These notes report only estimates from a machine-learned model of what the named methods would give, not calculations or measurements. Some random noise has been added.

The entry for an extra Fe atom between lattice sites as a nearest neighbour of a single Br atom replacing O in SnO records the ML-estimated HSE06 pair binding energy (energy of the isolated neutral defects minus that of the neutral pair) as 0.40 eV.
With ML-estimated HSE06, the association energy (energy released on pairing, with all species neutral) for an extra Mo atom between lattice sites in the first coordination shell of the P-on-O substitution in bixbyite Y2O3 is 4.6 eV.
Applied to the 1NN complex of Li substituting for Ga with the Al-on-Ga substitution in zinc-blende GaP (remark: all defects neutral), ML-estimated HSE06 gives the defect-defect binding energy as 0.26 eV.
For a pair of adjacent defects in In0.5Ga0.5As, with In and Ga in alternate (001) planes (the real alloy is mostly random) comprising the Br-on-As substitution and Ag at a site normally held by In, ML-estimated HSE06 gives the neutral complex binding energy as 1.7 eV.
Going by ML-estimated HSE06, the binding energy (energy released when two neutral defects form a neutral pair) for the Se_O substitutional defect as a nearest neighbour of Zn at an interstitial site in bixbyite In2O3 should be about 0.4 eV.
